Machine-learning estimates for real and hypothetical materials (not simulated directly)

## a-Ta$_{0.61}$Al$_{0.21}$Y$_{0.18}$O$_{2.11}$
ML-r²SCAN+rVV10 results
remark: a learned potential made the glass
Young's modulus: 102 GPa

## a-La$_{0.68}$Mg$_{0.16}$Nb$_{0.09}$Al$_{0.07}$O$_{1.51}$
ML-r²SCAN+rVV10 results
remark: a learned potential made the glass
Young's modulus: 86 GPa

## a-Y$_{0.54}$Zr$_{0.24}$Hf$_{0.22}$O$_{1.73}$
ML-r²SCAN+rVV10 results
remark: a learned potential made the glass
Young's modulus: 127 GPa

## a-Hf$_{0.86}$Te$_{0.14}$O$_2$
ML-r²SCAN+rVV10 results
remark: a learned potential made the glass
Young's modulus: 127 GPa

## amorphous Si59K30Co11 oxide
ML-r²SCAN+rVV10 results
remark: a learned potential made the glass
Young's modulus: 41.1 GPa

## Ni$_{0.78}$P$_{0.22}$ amorphous alloy
ML-r²SCAN results
remark: a learned potential made the glass; the modulus is about 15% above a fully relaxed glass's
Young's modulus: 119 GPa

## amorphous Si41As6Sb5Te48
ML-r²SCAN+rVV10 results
remark: a learned potential made the glass
Young's modulus: 25.7 GPa

## Fe$_{0.6}$Co$_{0.09}$Si$_{0.04}$P$_{0.27}$ amorphous alloy
ML-r²SCAN results
remark: a learned potential made the glass; the modulus is about 15% above a fully relaxed glass's
Young's modulus: 157 GPa

## a-Ge$_{0.51}$Zn$_{0.39}$Nb$_{0.1}$O$_{1.66}$
ML-r²SCAN+rVV10 results
remark: a learned potential made the glass
Young's modulus: 74 GPa

## Co$_{0.62}$Ta$_{0.16}$B$_{0.22}$ amorphous alloy
ML-r²SCAN results
remark: a learned potential made the glass; the modulus is about 15% above a fully relaxed glass's
Young's modulus: 201 GPa

## a-La$_{0.51}$Si$_{0.36}$Al$_{0.13}$O$_{1.68}$
ML-r²SCAN+rVV10 results
remark: a learned potential made the glass
Young's modulus: 81 GPa

## a-N$_{0.47}$Te$_{0.53}$ (density 2.884 g/cm³)
ML-r²SCAN+rVV10 results
remark: a learned potential made the glass
Young's modulus: 63 GPa

## amorphous B41Si36Ge23 oxide
ML-r²SCAN+rVV10 results
remark: a learned potential made the glass
Young's modulus: 40.6 GPa

## a-In$_{0.5}$Y$_{0.45}$Sn$_{0.05}$O$_{1.525}$
ML-r²SCAN+rVV10 results
remark: a learned potential made the glass
Young's modulus: 110 GPa

## a-Ta$_{0.66}$Al$_{0.18}$La$_{0.16}$O$_{2.16}$
ML-r²SCAN+rVV10 results
remark: a learned potential made the glass
Young's modulus: 92 GPa

## amorphous silicon aluminum calcium oxynitride (Al/(Si+Al+Ca) = 0.18, Ca/(Si+Al+Ca) = 0.03, N/(N+O) = 0.08)
ML-r²SCAN+rVV10 results
remark: a learned potential made the glass
Young's modulus: 84 GPa